A fitted model's guesses for materials that may not exist:

Task: estimate the ML-r2SCAN meta-GGA result for BaCo (Ima2, No. 46).
Answer: unscreened free-carrier plasma energy ħω_p 1.80 eV

Task: estimate the ML-r2SCAN meta-GGA result for GaSn₆ (R-3, No. 148).
Answer: unscreened free-carrier plasma energy ħω_p 6.63 eV

Q: What does ML-r2SCAN meta-GGA give for AlAgMg₂ (Fm-3m, No. 225)?
A: The unscreened free-carrier plasma energy ħω_p is 7.50 eV.

Task: estimate the ML-r2SCAN meta-GGA result for Al₈Y (I4/mmm, No. 139).
Answer: unscreened free-carrier plasma energy ħω_p 6.41 eV

Q: What does ML-r2SCAN meta-GGA give for Ni₁₂TeSe₂S₃O₆ (P4/nmm, No. 129)?
A: The unscreened free-carrier plasma energy ħω_p is 2.49 eV.

Task: estimate the ML-r2SCAN meta-GGA result for SrAg3 (R-3m).
Answer: unscreened free-carrier plasma energy ħω_p 4.53 eV

Task: estimate the ML-r2SCAN meta-GGA result for Ca₃Si₅ (Fdd2, No. 43).
Answer: unscreened free-carrier plasma energy ħω_p 1.54 eV

Task: estimate the ML-r2SCAN meta-GGA result for Ir₁₂Ru₃Co (P4/mmm, No. 123).
Answer: unscreened free-carrier plasma energy ħω_p 6.10 eV

Q: What does ML-r2SCAN meta-GGA give for ZnRhFe₂ (P4/mmm, No. 123)?
A: The unscreened free-carrier plasma energy ħω_p is 5.35 eV.

Task: estimate the ML-r2SCAN meta-GGA result for Cu₂Pd₇Sr₃ (R-3m, No. 166).
Answer: unscreened free-carrier plasma energy ħω_p 2.77 eV

Task: estimate the ML-r2SCAN meta-GGA result for MnY₄B₃C₆ (P4mm, No. 99).
Answer: unscreened free-carrier plasma energy ħω_p 2.41 eV

Task: estimate the ML-r2SCAN meta-GGA result for Ga₆Al₇Ti₃Ge₃ (R3m, No. 160).
Answer: unscreened free-carrier plasma energy ħω_p 3.63 eV

Q: What does ML-r2SCAN meta-GGA give for ScCuPt₂ (P4/mmm, No. 123)?
A: The unscreened free-carrier plasma energy ħω_p is 3.55 eV.

Task: estimate the ML-r2SCAN meta-GGA result for Ag₁₅Ga₅In₄La₆ (I422, No. 97).
Answer: unscreened free-carrier plasma energy ħω_p 2.90 eV

Q: What does ML-r2SCAN+rVV10 give for AgBaSb₂ (Cmcm, No. 63)?
A: The unscreened free-carrier plasma energy ħω_p is 4.78 eV.

Q: What does ML-r2SCAN meta-GGA give for Fe₃NbCo₂ (P4/mmm, No. 123)?
A: The unscreened free-carrier plasma energy ħω_p is 4.37 eV.

Q: What does ML-r2SCAN meta-GGA give for Sc4PdPtCu2 (R-3m)?
A: The unscreened free-carrier plasma energy ħω_p is 4.95 eV.

Q: What does ML-r2SCAN meta-GGA give for AlTa₃C₄ (Pm-3m, No. 221)?
A: The unscreened free-carrier plasma energy ħω_p is 6.47 eV.

Task: estimate the ML-r2SCAN meta-GGA result for Pd₄NiY₂B₄ (Fmmm, No. 69).
Answer: unscreened free-carrier plasma energy ħω_p 3.51 eV

Task: estimate the ML-r2SCAN meta-GGA result for Cu₉Sc₃Mg₄S₂ (C2/m, No. 12).
Answer: unscreened free-carrier plasma energy ħω_p 3.77 eV

Task: estimate the ML-r2SCAN meta-GGA result for Ti₃V₃SiSn₃ (P-1, No. 2).
Answer: unscreened free-carrier plasma energy ħω_p 1.90 eV

Task: estimate the ML-r2SCAN meta-GGA result for RhNi2Ge3 (P-3m1).
Answer: unscreened free-carrier plasma energy ħω_p 5.63 eV

Q: What does ML-r2SCAN meta-GGA give for Zr5Nb (P-62m)?
A: The unscreened free-carrier plasma energy ħω_p is 3.65 eV.

Q: What does ML-r2SCAN meta-GGA give for AgTi₂Si₂ (C2/m, No. 12)?
A: The unscreened free-carrier plasma energy ħω_p is 2.69 eV.

Task: estimate the ML-r2SCAN meta-GGA result for RhCuSr₂O₆ (I4/m, No. 87).
Answer: unscreened free-carrier plasma energy ħω_p 1.67 eV

Q: What does ML-r2SCAN meta-GGA give for SrY2SnO (P4/mmm)?
A: The unscreened free-carrier plasma energy ħω_p is 3.91 eV.

Task: estimate the ML-r2SCAN meta-GGA result for Nb₄Sc₄F₂₇ (I4/mmm, No. 139).
Answer: unscreened free-carrier plasma energy ħω_p 0.93 eV

Task: estimate the ML-r2SCAN meta-GGA result for Ba5PtAg4 (P4/mmm).
Answer: unscreened free-carrier plasma energy ħω_p 4.08 eV

Q: What does ML-r2SCAN meta-GGA give for AlMn₅Ta₂YbSi₂ (Cmm2, No. 35)?
A: The unscreened free-carrier plasma energy ħω_p is 1.65 eV.

Q: What does ML-r2SCAN meta-GGA give for Ag₃MgSr₂Cl₄ (P-4m2, No. 115)?
A: The unscreened free-carrier plasma energy ħω_p is 3.17 eV.

Task: estimate the ML-r2SCAN meta-GGA result for GaAuRhSc₂ (P2₁/m, No. 11).
Answer: unscreened free-carrier plasma energy ħω_p 3.28 eV

Task: estimate the ML-r2SCAN meta-GGA result for CuPt₃Y₂Si₄ (P-4m2, No. 115).
Answer: unscreened free-carrier plasma energy ħω_p 5.20 eV